# Surrogate-model predictions for real and hypothetical materials (not simulated directly)

With ML-r2SCAN+rVV10, we obtain for MnPd(110) [P4/mmm] with a Na(110) [Im$\bar{3}$m] overlayer a Φ(Na) − Φ(MnPd) of -1.4 eV.
With ML-r2SCAN+rVV10, we obtain for PdCoO$_2$(01$\bar{1}$5) [R$\bar{3}$m] with a BaNb$_4$O$_6$(001) [P4/mmm] overlayer a Φ(BaNb$_4$O$_6$) − Φ(PdCoO$_2$) of -1.9 eV.
Calculations on NbO(100) [Pm$\bar{3}$m] with a Ta(100) [Im$\bar{3}$m] overlayer with ML-r2SCAN+rVV10 yield a Φ(Ta) − Φ(NbO) of 0.7 eV.
With ML-r2SCAN+rVV10, we obtain for NdSb(100) [Fm$\bar{3}$m] with a HfSiS(001) [P4/nmm] overlayer a Φ(HfSiS) − Φ(NdSb) of 0.7 eV.
Calculations on Fe$_2$B(101) [I4/mcm] with a Ta$_4$AlC$_3$(0001) [P6$_3$/mmc] overlayer with ML-r2SCAN+rVV10 yield a Φ(Ta$_4$AlC$_3$) − Φ(Fe$_2$B) of 0.6 eV.
With ML-r2SCAN+rVV10, we obtain for Ti$_2$O(0001) [P$\bar{3}$m1] with a Hf$_3$Si$_2$(100) [P4/mbm] overlayer a Φ(Hf$_3$Si$_2$) − Φ(Ti$_2$O) of -1.1 eV.
With ML-r2SCAN+rVV10, we obtain for I41/amd YSi2(001) on I41md NbAs(001), fit 2 a Φ(YSi$_2$) − Φ(NbAs) of 0.5 eV.
Calculations on V$_2$AlC(0001) [P6$_3$/mmc] with a La$_2$BiO$_2$(103) [I4/mmm] overlayer with ML-r2SCAN+rVV10 yield a Φ(La$_2$BiO$_2$) − Φ(V$_2$AlC) of -1.3 eV.
Calculations on RhTe(10$\bar{1}$0) [P6$_3$/mmc] with a La(0001) [P6$_3$/mmc] overlayer with ML-r2SCAN+rVV10 yield a Φ(La) − Φ(RhTe) of -1.4 eV.
With ML-r2SCAN+rVV10, we obtain for CuAg$_3$(111) [Pm$\bar{3}$m] with a TmAu(111) [Pm$\bar{3}$m] overlayer a Φ(TmAu) − Φ(CuAg$_3$) of -1.3 eV.
Calculations on Ni(100) [Fm$\bar{3}$m] with a RuB$_2$(100) [Pmmn] overlayer with ML-r2SCAN+rVV10 yield a Φ(RuB$_2$) − Φ(Ni) of 0.1 eV.
Calculations on PtSi(101) [Pnma] with a TiSb$_2$(110) [I4/mcm] overlayer with ML-r2SCAN+rVV10 yield a Φ(TiSb$_2$) − Φ(PtSi) of -0.4 eV.
Calculations on Ag(110) [Fm$\bar{3}$m] with a Na(110) [Im$\bar{3}$m] overlayer, fit 2 with ML-r2SCAN+rVV10 yield a Φ(Na) − Φ(Ag) of -1.3 eV.
Calculations on Pt$_2$Ge$_3$(100) [Pnma] with a LaSn$_3$(110) [Pm$\bar{3}$m] overlayer with ML-r2SCAN+rVV10 yield a Φ(LaSn$_3$) − Φ(Pt$_2$Ge$_3$) of -1.0 eV.
Calculations on HfSi$_2$(010) [Cmcm] with a LaGa$_2$(10$\bar{1}$2) [P6/mmm] overlayer with ML-r2SCAN+rVV10 yield a Φ(LaGa$_2$) − Φ(HfSi$_2$) of -1.5 eV.
Calculations on Nb$_2$AlC(0001) [P6$_3$/mmc] with a Pt$_2$Si(101) [I4/mmm] overlayer with ML-r2SCAN+rVV10 yield a Φ(Pt$_2$Si) − Φ(Nb$_2$AlC) of 0.2 eV.